Estimates for ideal, clean interfaces

## tetragonal TiH2 (101)/palmierite-type Sr3V2O8 (01-12) junction
ML-r2SCAN+rVV10 results
remark: this method failed a lab check: work of separation
interfacial work of separation: 0.88 J m-2

## P63/mmc Ta4AlC3(0001) on Fm-3m NbN(100)
ML-r2SCAN+rVV10 results
interfacial work of separation: 3.15 J m-2

## fcc Co (100)/trigonal Ge2Sb2Te5 (0001) junction
ML-r2SCAN+rVV10 results
remark: this method failed a lab check: work of separation
interfacial work of separation: 1.71 J m-2

## Fm-3m ZrB12(100) on Fm-3m Cu(111)
ML-r2SCAN+rVV10 results
interfacial work of separation: 3.01 J m-2

## orthorhombic CsO (010)/hexagonal WS2 (0001) junction
ML-r2SCAN+rVV10 results
interfacial work of separation: 0.42 J m-2

## oP10-CrB4 (101)/rock-salt KH (100) junction
ML-r2SCAN+rVV10 results
remark: this method failed a lab check: work of separation
interfacial work of separation: 0.86 J m-2

## cubic Ir (110)/hexagonal Ti (0001) junction
ML-r2SCAN+rVV10 results
interfacial work of separation: 6.8 J m-2

## NiAl(110) on LaGaO3(010) (orthorhombic perovskite structure)
ML-r2SCAN+rVV10 results
remark: this method failed a lab check: a work of adhesion's change between two substrates
interfacial work of separation: 2.02 J m-2